Neural-network predictions (not first-principles results):

Crystal, Method, Remark, Result
In0.125Al0.875Sb/Al0.5Ga0.5As0.8125Sb0.1875 on GaAs0.0625Sb0.9375(001), ML-HSE06+SOC, this method failed a lab check, valence band lineup (In0.125Al0.875Sb measured from Al0.5Ga0.5As0.8125Sb0.1875) 0.15 eV
a-Al0.38Sr0.33La0.29OxNy (N/(N+O) = 0.31), ML-r2SCAN with HSE06's shift, a learned potential made the glass; this method failed a lab check, estimated Eg (Tauc) 3.33 eV